Machine-learning estimates, not calculations

compound  method  remark  W_sep [J/m2]
tetragonal Zr₅Te₄(100)/hexagonal Zr₅Si₃(101̄0) stack  ML-r²SCAN+rVV10  -  1.65
cubic TmIn₃(100)/cubic YPtSb(100) stack  ML-r²SCAN+rVV10  this method failed a lab check: work of separation  2.16
hexagonal ThIr₅(112̄1)/orthorhombic GeF₂(101) stack  ML-r²SCAN+rVV10  this method failed a lab check: work of separation  2.39
Fd-3m YIr2(111) on I-42m V3S(110)  ML-r²SCAN+rVV10  -  3.1
monoclinic YNbO₄(010)/rhombohedral Bi₂Te₃(0001) stack  ML-r²SCAN+rVV10  -  0.26
hexagonal ScAl₃C₃(0001)/rhombohedral KDyS₂(0001) stack  ML-r²SCAN+rVV10  -  0.94
hexagonal Mg(101̄0)/cubic SrF₂(111) stack  ML-r²SCAN+rVV10  this method failed a lab check: work of separation  0.39
orthorhombic HfGe₂(010)/tetragonal MnPd(101) stack  ML-r²SCAN+rVV10  -  2.99
tetragonal WSi₂(101)/hexagonal YCu₅(112̄1) stack  ML-r²SCAN+rVV10  -  3.25
rhombohedral PtCoO₂(0001)/tetragonal Ca₃BN₃(110) stack  ML-r²SCAN+rVV10  this method failed a lab check: work of separation  3.06
Rh(001) on a TaN-terminated ε-Fe2N-type Ta₂N(112̄1) substrate  ML-r²SCAN+rVV10  this method has passed no lab check, and failed one on pairs that react  5.67
cubic Co(110)/tetragonal CoGa₃(001) stack  ML-r²SCAN+rVV10  -  3.72
cubic PdCu₃(111)/cubic Co(100) stack  ML-r²SCAN+rVV10  -  3.48
rhombohedral SnSb₂Te₄(0001)/trigonal La₂O₃(011̄1) stack  ML-r²SCAN+rVV10  -  0.42
cubic InTe(110)/tetragonal Ti₅Te₄(110) stack  ML-r²SCAN+rVV10  -  0.59
cubic Si(111)/cubic LiF(100) stack  ML-r²SCAN+rVV10  -  0.41
tetragonal Hf₃Te₂(001)/cubic Na(110) stack  ML-r²SCAN+rVV10  -  0.6
orthorhombic CuSe₂(010)/hexagonal GaS(0001) stack  ML-r²SCAN+rVV10  this method failed a lab check: work of separation  0.22
Fm-3m NiSi2(110) on P42/m PdS(110)  ML-r²SCAN+rVV10  this method failed a lab check: work of separation  1.5
Fd-3m MgCu2(100) on Pm-3m Sc3InN(100)  ML-r²SCAN+rVV10  -  2.51
C2/m Pt3Si(110) on P-3m1 SnS2(0001)  ML-r²SCAN+rVV10  this method failed a lab check: work of separation  0.92
cubic YRh₂(111)/hexagonal Tm(0001) stack  ML-r²SCAN+rVV10  -  3.4
TiN(001) on a Nb-terminated 211 MAX-type Nb₂AlC(0001) substrate  ML-r²SCAN+rVV10  this method has passed no lab check, and failed one on pairs that react  3
cubic HoTe(100)/hexagonal Nb₅N₆(0001) stack  ML-r²SCAN+rVV10  -  1.68
tetragonal In(110)/monoclinic LaNbO₄(221̄) stack  ML-r²SCAN+rVV10  this method failed a lab check: work of separation  0.66
Fm-3m Au(100) on P21/m ZrTe3(001)  ML-r²SCAN+rVV10  -  1.16
tetragonal MnPd(110)/trigonal CaMg₂As₂(101̄1) stack  ML-r²SCAN+rVV10  this method failed a lab check: work of separation  1.43
cubic CaO(100)/cubic KMgF₃(110) stack  ML-r²SCAN+rVV10  -  0.53
orthorhombic Zr₃AlN(001)/trigonal Ta₂C(011̄1) stack  ML-r²SCAN+rVV10  -  3.53
Immm Na2PtO2(001) on Fm-3m BaF2(110)  ML-r²SCAN+rVV10  -  1.15
P-6m2 TaN(10-10) on I4/mcm CuAl2(101)  ML-r²SCAN+rVV10  -  2.15
orthorhombic IrGe(011)/cubic Bi₂Sn₂O₇(110) stack  ML-r²SCAN+rVV10  this method failed a lab check: work of separation  1.26